Ba3O7Ti2 in No. 139; ML-r2SCAN; polaron binding energy E_p (holes): 276 meV
F2NaO2P in No. 15; ML-r2SCAN shifted to the HSE06 gap; n(589 nm): 1.44
AgBr4Na3 in No. 221; ML-r2SCAN+SOC; VB spin splitting: 0.00 meV
HfN2Sn in No. 33; ML-r2SCAN; maximum longitudinal phonon frequency at the Gamma point: 782 1/cm